Rough figures, taken from calculations and perturbed at random

monoclinic ZrO2, V_Zr-H_i pair
functional: approximate HSE06
remark: the host may rearrange around v_Zr–H_i(-5); v_Zr–H_i(-5) may not be converged; at or just beyond a band edge in HSE06
-3/-5 charge-state transition energy above the VBM: 5.41 eV